Estimated by a model fitted to DFT

surrogate r2SCAN+rVV10 run on rhombohedral RbDyO₂(10-11) deposited on monoclinic ZnSiO₃(110) finished: work of separation = 1.13 J/m²
surrogate r2SCAN+rVV10 run on cubic Si(110) deposited on tetragonal Cu₂HgGeS₄(110) finished: work of separation = 1.9 J/m²
surrogate r2SCAN+rVV10 run on cubic YPt₃(100) deposited on TiO₂(100) [P4₂/mnm] (remark: this method failed a lab check: work of separation) finished: work of separation = 1.36 J/m²
surrogate r2SCAN+rVV10 run on P63/mmc TaS2(0001) on Fm-3m PbS(111) (remark: this method failed a lab check: work of separation) finished: work of separation = 0.43 J/m²